Surrogate-model predictions

| compound | system | method | result |
|---|---|---|---|
| 4H-SiC | B_Si-Be_i pair | surrogate HSE06 | neutral binding energy 3.38 eV |
| polar orthorhombic HfO2 | first-neighbour pair formed by P on the O sublattice and an interstitial H atom | estimated HSE06 | reaction energy gain for P_O(-1) + H_i(-1) → P_O–H_i(-2) 0.28 eV |
| β-Ga2O3 | first-neighbour pair formed by substitutional La on the Ga site and Na on the Ga sublattice | ML-predicted HSE06 | association energy for La_Ga(0) + Na_Ga(-2) → La_Ga–Na_Ga(-2) 0.19 eV |